# Estimates from a network trained on simulations for known or invented materials (not first-principles results)

formula, symmetry, theory, electron work function [eV]
(11-21) Sr2Hf6N9 surface, P-31m, ML-DFT (r2SCAN), 2.16
(110) BaSc2As2 surface, Cmcm, ML-r2SCAN+rVV10, 2.61